# Approximate values from a learned model for known or invented materials (not calculations)

With ML-r2SCAN with HSE06 band edges, we obtain for Co at the Zr position in ZrSiO4 (zirconium silicate) in I4_1/amd (remark: further charges may be stable) a (0/-1) level relative to the valence band maximum of 1.3 eV.
Calculations on N on P's site in ZnSiAsP in Cc with ML-hybrid DFT (HSE06) (remark: further charges may be stable) yield a (0/-1) level relative to the valence band maximum of 1.7 eV.
With ML-r2SCAN with HSE06 band edges, we obtain for Cl on O's site in Ti3SiO8 in Immm (remark: further charges may be stable) a (0/-1) level relative to the valence band maximum of 3.3 eV.
With ML-r2SCAN with HSE06 band edges, we obtain for Mg at the Na position in NaBI4 in P4_2/nmc (remark: further charges may be stable) a (0/-1) level relative to the valence band maximum of 2.9 eV.
With ML-hybrid DFT (HSE06), we obtain for Co at the Mg position in rocksaline MgMoN2 (remark: further charges may be stable) a (0/-1) level relative to the valence band maximum of 0.7 eV.
Calculations on a Se vacancy in Al5As3Se3 in Pmm2 with ML-hybrid DFT (HSE06) (remark: further charges may be stable) yield a (0/-1) level relative to the valence band maximum of 1.5 eV.
With ML-DD-RSH-CAM, we obtain for N at the O position in YBO2Se in Cmc2_1 (remark: further charges may be stable) a (0/-1) level relative to the valence band maximum of 0.8 eV.
Calculations on Sb at the Se position in Ag2CdSiTeSe3 in Cm with ML-r2SCAN+rVV10 with HSE06 band edges (remark: further charges may be stable) yield a (0/-1) level relative to the valence band maximum of 0.7 eV.
With ML-r2SCAN with HSE06 band edges, we obtain for Au at the Er position in ErPO4 (erbium phosphate) in I4_1/amd (remark: further charges may be stable; 4f levels left out) a (0/-1) level relative to the valence band maximum of 2.5 eV.
Calculations on Sr on the Ba site in Ba2SrMoO6 in P4/mmm with ML-DD-RSH-CAM (remark: further charges may be stable) yield a (0/-1) level relative to the valence band maximum of 3.9 eV.
Calculations on Al at the Hf position in HfO2 (hafnium oxide) in P2_1/c with ML-hybrid DFT (HSE06) (remark: further charges may be stable) yield a (0/-1) level relative to the valence band maximum of 0.9 eV.
Calculations on P on S's site in BaS3 in P-421m with ML-DD-RSH-CAM (remark: further charges may be stable) yield a (0/-1) level relative to the valence band maximum of 1.4 eV.
Calculations on Li at the Hg position in HgCd3Se4 in Pmn2_1 with ML-r2SCAN+rVV10 with HSE06 band edges (remark: further charges may be stable) yield a (0/-1) level relative to the valence band maximum of 0.0 eV.
With ML-hybrid DFT (HSE06), we obtain for C at the Te position in Ba5SnTe6 in C2/m (remark: further charges may be stable) a (0/-1) level relative to the valence band maximum of 1.4 eV.
Calculations on a Tm vacancy in GaTm7N8 in Cm with ML-r2SCAN with HSE06 band edges (remark: further charges may be stable; 4f levels left out) yield a (0/-1) level relative to the valence band maximum of 0.5 eV.
Calculations on a N vacancy in Li3BN2 (lithium boron nitride) in P2_1/c with ML-DD-RSH-CAM (remark: further charges may be stable) yield a (0/-1) level relative to the valence band maximum of 5.1 eV.
Calculations on N on S's site in Cu2CdGeS4 in Pmn21 with ML-hybrid DFT (HSE06) (remark: further charges may be stable) yield a (0/-1) level relative to the valence band maximum of 0.5 eV.
Calculations on Mg at the Al position in CuAl3P2Se2 in P-4m2 with ML-r2SCAN with HSE06 band edges (remark: further charges may be stable) yield a (0/-1) level relative to the valence band maximum of 0.2 eV.
With ML-DFT (r2SCAN), we obtain for N on O's site in MgO in Fm-3m (remark: further charges may be stable) a (0/-1) level relative to the valence band maximum of 2.5 eV.
Calculations on N at the S position in Cs3Li2MgPSeS in P4/nmm with ML-r2SCAN+rVV10 with HSE06 band edges (remark: further charges may be stable) yield a (0/-1) level relative to the valence band maximum of 1.2 eV.
With ML-hybrid DFT (HSE06), we obtain for a P vacancy in MgInPS in R3m (remark: further charges may be stable) a (0/-1) level relative to the valence band maximum of 1.5 eV.
Calculations on Li at the Mg position in MgHfN2 in I4_1/amd with ML-r2SCAN with HSE06 band edges (remark: further charges may be stable) yield a (0/-1) level relative to the valence band maximum of 0.0 eV.
Calculations on C at the O position in BaNdGaO4 in P2_12_12_1 with ML-DD-RSH-CAM (remark: further charges may be stable; 4f levels left out) yield a (0/-1) level relative to the valence band maximum of 4.1 eV.
Calculations on Sn on In's site in Ca2InPN4 in Pmn21 with ML-DD-RSH-CAM (remark: further charges may be stable) yield a (0/-1) level relative to the valence band maximum of 3.0 eV.